Output of a DFT surrogate for real and hypothetical materials (not first-principles results):

At the ML-RPBE level, the (0001) facet of hexagonal MoRu6Si (P-6m2) shows a ΔE_ads(OH) at the RPBE level of -0.4 eV.

At the ML-r²SCAN+rVV10 level, tetragonal C12H16AgTiF4N4O2 (P-4) (remark: without LO-TO splitting) shows a maximum zone-center phonon frequency (no LO-TO splitting) of 3424 cm^-1.

According to ML-HSE06 + spin-orbit coupling, the interface of Hg0.25Mg0.75S0.4375Se0.5625 with InAs0.375P0.625 (substrate: InP(001)) (remark: this method failed a lab check) has an Ec(InAs0.375P0.625) - Ec(Hg0.25Mg0.75S0.4375Se0.5625) of -0.3 eV.

At the ML-r²SCAN with hybrid band edges level, amorphous Hf0.8Zn0.2O1.8 deposited on 4H-SiC (remark: a learned potential made the glass; this method failed a lab check) shows an electron barrier height of 0.6 eV.

According to ML-r²SCAN, LiHoCdP4 (P1) has a static dielectric constant κ of 17.

According to ML-r²SCAN+rVV10, amorphous HfLaOx (Hf:La = 98:2) (remark: a learned potential made the glass) has a ΔEf of -3.7 eV/atom.

According to ML-r²SCAN, ZrMo2O8 (C2/m) has an electron effective mass m* of 1.0 m_0.

At the ML-r²SCAN level, trigonal RbNaSnF6 (P312) shows an estimated electronic band gap of 6.5 eV.